Estimates for ideal, clean interfaces

[ML-r²SCAN+rVV10] Fm-3m LaH2(110) on I4/m Ta4N5(001): W_sep = 1.75 J m⁻²
[ML-r²SCAN+rVV10] Co2FeAl (111) [Fm-3m] on a ZnS (111)A [F-43m] substrate (remark: this method failed a lab check: work of separation): W_sep = 2.34 J m⁻²
[ML-r²SCAN+rVV10] HfC (100) [Fm-3m] on a GeS2 (001) [P21/c] substrate (remark: this method failed a lab check: work of separation): W_sep = 0.7 J m⁻²
[ML-r²SCAN+rVV10] Al (100) [Fm-3m] on an AlWO4 (20-1) [C2/m] substrate (remark: this method failed a lab check: work of separation): W_sep = 1.46 J m⁻²
[ML-r²SCAN+rVV10] Cr3C2 (101) [Pnma] on a WSe2 (0001) [P63/mmc] substrate (remark: this method failed a lab check: work of separation): W_sep = 0.92 J m⁻²
[ML-r²SCAN+rVV10] Pm-3m MgAu(100) on Fm-3m ZrN(100): W_sep = 2.26 J m⁻²
[ML-r²SCAN+rVV10] TiGa3 (112) [I4/mmm] on a Ca3BiN (110) [Pm-3m] substrate (remark: this method failed a lab check: work of separation): W_sep = 1.06 J m⁻²
[ML-r²SCAN+rVV10] Pt2Si (101) [I4/mmm] on a SrMoO4 (112) [I41/a] substrate (remark: this method failed a lab check: work of separation): W_sep = 0.67 J m⁻²
[ML-r²SCAN+rVV10] R-3m B6As(0001) on I-42d MgGeAs2(100): W_sep = 2.25 J m⁻²
[ML-r²SCAN+rVV10] AuSn (10-11) [P63/mmc] on a ZnP2 (001) [P43212] substrate (remark: this method failed a lab check: work of separation): W_sep = 0.88 J m⁻²
[ML-r²SCAN+rVV10] TiTc (110) [Pm-3m] on a Si2CN4 (100) [Aea2] substrate (remark: this method failed a lab check: work of separation): W_sep = 2.54 J m⁻²
[ML-r²SCAN+rVV10] Cmce KO(111) on R-3 CaMgC2O6(10-14): W_sep = 0.41 J m⁻²